ML-r²SCAN+rVV10 with HSE06 band edges gives a Cu3Au (111) coating on ZnWO4 (010) an electron barrier of 0.77 eV.
ML-r²SCAN+rVV10 with HSE06 band edges gives a V (110) coating on LaOCl (001) an electron barrier of 1.32 eV.
ML-r²SCAN+rVV10 with HSE06 band edges gives Sr(111) on Zr-ended SrZrO3(010) (orthorhombic perovskite structure) an electron barrier of 0.39 eV.
ML-r²SCAN+rVV10 with HSE06 band edges gives Nb(110) on Ta2O5(111) (B-type pentoxide structure) an electron barrier of 0.66 eV.
ML-r²SCAN+rVV10 with HSE06 band edges gives Tl(0001) on Ga2O3(11−20) (corundum structure) an electron barrier of 0.26 eV.
ML-r²SCAN+rVV10 with HSE06 band edges predicts that Al(111) on TiO2-ended SrTiO3(001) (cubic perovskite structure) has an electron barrier of 0.06 eV.
ML-r²SCAN+rVV10 with HSE06 band edges predicts that a Sn (100) coating on LiF (001) has an electron barrier of 6.21 eV.
ML-r²SCAN+rVV10 with HSE06 band edges gives Co(0001) on Sn-ended CaSnO3(010) (orthorhombic perovskite structure) an electron barrier of 1.36 eV.